# Estimates from a network trained on simulations for materials that may not exist (not calculations)

H-doped hcp-Co at 850 K by ML-r²SCAN → free energy of segregation to grain boundaries -0.16 eV
AgSrRhF6 in P-31c by ML-r²SCAN → formation energy -2.45 eV per atom
Sr2Ge4Pt3Au(011) in C2/m by ML-RPBE → adsorption energy of C by RPBE 3.55 eV
Ba3PbSe3S in R3m by ML-G0W0 with spin-orbit coupling → predicted band gap 2.40 eV
amorphous Hf/Ga-doped SiO2 (15 cation % Hf and 8 cation % Ga) by ML-r2SCAN+rVV10 (remark: a learned potential made the glass) → density 3.24 g/cm³
Ti host with In solute at T = 800 K by ML-r²SCAN → free energy of segregation to grain boundaries -0.23 eV
amorphous P21.4Si13.7O32.4N32.4 by ML-r2SCAN with HSE06's shift (remark: a learned potential made the glass; this method failed a lab check) → predicted Tauc gap 5.20 eV
film of NbAs(001) on ZnO(10-10) by ML-r2SCAN+rVV10 (remark: this method failed a lab check) → work of separation 2.76 J/m²
HNd2Al7C7(001) in P-1 by ML-r²SCAN (remark: 4f levels left out) → ionization energy 2.98 eV
P3PtZn4 in P4/mmm by ML-r²SCAN → phonon-limited resistivity at 300 K 48 μΩ cm
ErMoO4Cl in C2/m, Mg-on-Er substitution by ML-r2SCAN with HSE06 band edges (remark: further charges may be stable; 4f levels left out) → transition level above valence band (+1/0) 0.49 eV
WN/GaN(10-10) interface by ML-r²SCAN → interface energy -0.04 J/m²